Estimated by a model fitted to DFT

surrogate HSE06 gives a complex of substitutional antimony on the silicon sublattice and selenium on the silicon site in 3C-SiC (F-43m) (remark: shallow levels aren't counted) a thermodynamic charge transition level (+3/+2) from the valence band of 1.22 eV.